Machine-learning estimates, not calculations

Within estimated r2SCAN+rVV10, perovskite CaSnO$_3$ (100) on an InGaSb$_2$ (100) [zincblende (110)] substrate is found to have a work of separation of 0.81 J/m².
InSiTe$_3$ (0001) on a CaZn$_2$As$_2$ (0001) substrate was studied in estimated r2SCAN+rVV10, where its work of separation equals 0.59 J/m².
SrPd$_2$ (110) on a CdF$_2$ (110) substrate was studied in estimated r2SCAN+rVV10 (remark: this method failed a lab check: work of separation), where its work of separation equals 2.26 J/m².
I41/amd Mo2N(100) on Cmcm ZrGe2(021) was studied in estimated r2SCAN+rVV10, where its work of separation equals 2.49 J/m².
Within estimated r2SCAN+rVV10, Ag$_3$Sn (100) on a ZnTe (110) substrate (remark: this method failed a lab check: work of separation) is found to have a work of separation of 0.74 J/m².
FeRh (110) on a CsF (100) substrate was studied in estimated r2SCAN+rVV10 (remark: this method failed a lab check: work of separation), where its work of separation equals 0.79 J/m².
Mg (10-10) on a MgTa$_2$O$_6$ (101) substrate was studied in estimated r2SCAN+rVV10 (remark: this method failed a lab check: work of separation), where its work of separation equals 0.95 J/m².
P63/mmc Ru(0001) on I41/a BaAu2O4(110) was studied in estimated r2SCAN+rVV10 (remark: this method failed a lab check: work of separation), where its work of separation equals 2.33 J/m².
Within estimated r2SCAN+rVV10, Pnma Ni2Ge(100) on R-3m RbSmO2(10-14) (remark: this method failed a lab check: work of separation) is found to have a work of separation of 1.25 J/m².
BaAg$_5$ (11-21) on a Gd$_3$NbO$_7$ (010) substrate was studied in estimated r2SCAN+rVV10 (remark: this method failed a lab check: work of separation), where its work of separation equals 1.15 J/m².
Within estimated r2SCAN+rVV10, Pd$_2$B (110) on a RbSmS$_2$ (0001) substrate (remark: this method failed a lab check: work of separation) is found to have a work of separation of 0.62 J/m².
FeNi (100) on a RbLuS$_2$ (10-14) substrate was studied in estimated r2SCAN+rVV10 (remark: this method failed a lab check: work of separation), where its work of separation equals 1.21 J/m².
Within estimated r2SCAN+rVV10, I41/amd YSi2(101) on P63/mmc Zr(10-10) is found to have a work of separation of 3.43 J/m².
Ba (110)/Ti-ended Ti$_3$AlC$_2$ (0001) was studied in estimated r2SCAN+rVV10 (remark: this method has passed no lab check, and failed one on pairs that react), where its work of separation equals 1.71 J/m².
Within estimated r2SCAN+rVV10, FeSe$_2$ (101) on a SrTiO$_3$ (110) substrate is found to have a work of separation of 0.82 J/m².
Rh (111) on an ilmenite-type CaSnO$_3$ (0001) substrate was studied in estimated r2SCAN+rVV10 (remark: this method failed a lab check: work of separation), where its work of separation equals 0.87 J/m².
Cmcm CrB(111) on P-3m1 CaMg2Sb2(0001) was studied in estimated r2SCAN+rVV10 (remark: this method failed a lab check: work of separation), where its work of separation equals 1.49 J/m².
Within estimated r2SCAN+rVV10, Ir$_3$Si (110) on a Pt$_2$Si (101) substrate is found to have a work of separation of 3.74 J/m².
YF$_3$ (010) on an OsAl$_2$ (110) substrate was studied in estimated r2SCAN+rVV10, where its work of separation equals 0.49 J/m².
Within estimated r2SCAN+rVV10, I-42d CdSnP2(100) on Fm-3m SrS(100) is found to have a work of separation of 0.33 J/m².
Cu$_3$Ge (100) on a ZrRu (111) substrate was studied in estimated r2SCAN+rVV10, where its work of separation equals 3.66 J/m².
Cu$_3$Au (111) on a MnTiO$_3$ (0001) substrate was studied in estimated r2SCAN+rVV10 (remark: this method failed a lab check: work of separation), where its work of separation equals 1.15 J/m².
Within estimated r2SCAN+rVV10, NiSi (001) on an Ir$_2$P (111) substrate is found to have a work of separation of 3.47 J/m².
Fm-3m Co2MnGa(100) on P4/nmm LaCuOSe(102) was studied in estimated r2SCAN+rVV10 (remark: this method failed a lab check: work of separation), where its work of separation equals 1.94 J/m².